Q: What does ML-r2SCAN+rVV10 with HSE06 band edges give for 3C-Ag(100) on top of orthorhombic LaYO3(110) (remark: this method failed a lab check)?
A: The Schottky barrier to the valence band is 2.89 eV.

Task: estimate the ML-r2SCAN+rVV10 with HSE06 band edges result for P63/mmc Tb(0001) on R-3m Ba2PCl(10-14) (remark: this method failed a lab check; 4f levels left out).
Answer: Schottky barrier to the valence band 1.77 eV

Task: estimate the ML-r2SCAN+rVV10 with HSE06 band edges result for Pnma Ni2Si(001) on Fm-3m K2O(111) (remark: this method failed a lab check).
Answer: Schottky barrier to the valence band 0.75 eV

Q: What does ML-r2SCAN+rVV10 with HSE06 band edges give for tetragonal NbP(101) on top of triclinic Mg2V2O7(001) (remark: this method failed a lab check)?
A: The Schottky barrier to the valence band is 3.79 eV.

Task: estimate the ML-r2SCAN+rVV10 with HSE06 band edges result for trigonal PtSe2(0001) on top of cubic NaBr(100) (remark: this method failed a lab check).
Answer: Schottky barrier to the valence band 2.12 eV

Task: estimate the ML-r2SCAN+rVV10 with HSE06 band edges result for orthorhombic RuB2(110) on top of t-ZrO2(001), fit 2 (remark: this method failed a lab check).
Answer: Schottky barrier to the valence band 4.42 eV

Q: What does ML-r2SCAN+rVV10 with HSE06 band edges give for Cmcm V2B3(010) on R3m MoS2(0001) (remark: this method failed a lab check)?
A: The Schottky barrier to the valence band is 0.82 eV.

Task: estimate the ML-r2SCAN+rVV10 with HSE06 band edges result for tetragonal ZrH2(101) on top of tetragonal HgCdTe2(001) [zincblende (100)] (remark: this method failed a lab check).
Answer: Schottky barrier to the valence band 0.82 eV

Task: estimate the ML-r2SCAN+rVV10 with HSE06 band edges result for cubic TiN(100) on top of cubic Cu3NbS4(100) (remark: this method failed a lab check).
Answer: Schottky barrier to the valence band 2.24 eV

Q: What does ML-r2SCAN+rVV10 with HSE06 band edges give for tetragonal Ta2Si(101) on top of zinc-blende BN(110) (remark: this method failed a lab check)?
A: The Schottky barrier to the valence band is 2.85 eV.

Q: What does ML-r2SCAN+rVV10 with HSE06 band edges give for hexagonal Ti2AlC(0001) on top of emplectite BiCuS2(001) (remark: this method failed a lab check)?
A: The Schottky barrier to the valence band is 0.97 eV.

Task: estimate the ML-r2SCAN+rVV10 with HSE06 band edges result for cubic Laves phase LuIr2(100) on top of benitoite-type BaTiSi3O9(0001) (remark: this method failed a lab check).
Answer: Schottky barrier to the valence band 4.00 eV

Q: What does ML-r2SCAN+rVV10 with HSE06 band edges give for tetragonal Pd4S(001) on top of ReO3-type ScF3(110) (remark: this method failed a lab check)?
A: The Schottky barrier to the valence band is 6.25 eV.

Q: What does ML-r2SCAN+rVV10 with HSE06 band edges give for orthorhombic Pd3S(001) on top of cubic NaBr(100) (remark: this method failed a lab check)?
A: The Schottky barrier to the valence band is 3.27 eV.

Task: estimate the ML-r2SCAN+rVV10 with HSE06 band edges result for rhombohedral Ti2O3(01-12) on top of monoclinic MgGeO3(110) (remark: this method failed a lab check).
Answer: Schottky barrier to the valence band 4.34 eV

Task: estimate the ML-r2SCAN+rVV10 with HSE06 band edges result for trigonal Ta2C(01-11) on top of rhombohedral RbSmS2(10-14) (remark: this method failed a lab check; 4f levels left out).
Answer: Schottky barrier to the valence band 2.69 eV

Task: estimate the ML-r2SCAN+rVV10 with HSE06 band edges result for tetragonal Ta2Si(101) on top of cubic KMgF3(100) (remark: this method failed a lab check).
Answer: Schottky barrier to the valence band 6.98 eV

Q: What does ML-r2SCAN+rVV10 with HSE06 band edges give for body-centered cubic W(110) on top of rhombohedral CuAlO2(01-12) (remark: this method failed a lab check)?
A: The Schottky barrier to the valence band is 1.88 eV.

Q: What does ML-r2SCAN+rVV10 with HSE06 band edges give for cubic AuZn(110) on top of wurtzite-kesterite Ag2ZnSiS4(010) (remark: this method failed a lab check)?
A: The Schottky barrier to the valence band is 1.57 eV.

Task: estimate the ML-r2SCAN+rVV10 with HSE06 band edges result for hexagonal Zn(0001) on top of orthorhombic Sr2Ta2O7(010) (remark: this method failed a lab check).
Answer: Schottky barrier to the valence band 4.02 eV

Task: estimate the ML-r2SCAN+rVV10 with HSE06 band edges result for monoclinic Ta2Se3(10-1) on top of orthorhombic BaZnF4(010) (remark: this method failed a lab check).
Answer: Schottky barrier to the valence band 5.25 eV

Q: What does ML-r2SCAN+rVV10 with HSE06 band edges give for P4/mcc NbTe4(100) on I4/mmm SrO2(001) (remark: this method failed a lab check)?
A: The Schottky barrier to the valence band is 1.32 eV.

Task: estimate the ML-r2SCAN+rVV10 with HSE06 band edges result for hexagonal Ho(0001) on top of cubic SrS(100) (remark: this method failed a lab check; 4f levels left out).
Answer: Schottky barrier to the valence band 3.27 eV

Task: estimate the ML-r2SCAN+rVV10 with HSE06 band edges result for Pnma HfSi(001) on R-3m Sb2Te3(0001) (remark: this method failed a lab check).
Answer: Schottky barrier to the valence band 0.43 eV

Q: What does ML-r2SCAN+rVV10 with HSE06 band edges give for cubic Laves phase YRh2(100) on top of B1 LiH(100) (remark: this method failed a lab check)?
A: The Schottky barrier to the valence band is 2.79 eV.

Task: estimate the ML-r2SCAN+rVV10 with HSE06 band edges result for SnW(111) [Fd-3m] [bcc (111)] on top of trigonal GeO2(10-11), fit 4 (remark: this method failed a lab check).
Answer: Schottky barrier to the valence band 4.19 eV

Task: estimate the ML-r2SCAN+rVV10 with HSE06 band edges result for tetragonal Mo3B2(100) on top of triclinic HfZrO4(101) [baddeleyite (-101)] (remark: this method failed a lab check).
Answer: Schottky barrier to the valence band 3.93 eV

Task: estimate the ML-r2SCAN+rVV10 with HSE06 band edges result for fcc Cu(100) on top of rhombohedral MoS2(0001) (remark: this method failed a lab check).
Answer: Schottky barrier to the valence band 0.87 eV

Task: estimate the ML-r2SCAN+rVV10 with HSE06 band edges result for cubic Nb3Sn(110) on top of orthorhombic InGaN2(010) [wurtzite (10-10)] (remark: this method failed a lab check).
Answer: Schottky barrier to the valence band 1.67 eV

Task: estimate the ML-r2SCAN+rVV10 with HSE06 band edges result for Im-3m Nb(100) on Aem2 Bi2TeO5(100) (remark: this method failed a lab check).
Answer: Schottky barrier to the valence band 2.04 eV

Task: estimate the ML-r2SCAN+rVV10 with HSE06 band edges result for P6/mmm TiB2(0001) on P63mc BeO(0001)A (remark: this method failed a lab check).
Answer: Schottky barrier to the valence band 5.09 eV

Q: What does ML-r2SCAN+rVV10 with HSE06 band edges give for I41md NbP(101) on Ima2 Sr2In2O5(100) (remark: this method failed a lab check)?
A: The Schottky barrier to the valence band is 1.90 eV.